* Ca12Ge3S21W2 (space group I4, tetragonal): ML-r2SCAN+rVV10 and r2SCAN maximum d_33 over all directions 10 pC/N
* AlGd3NiTe7 (space group P2_1, monoclinic): ML-r2SCAN and HSE06 maximum d_33 over all directions 12 pC/N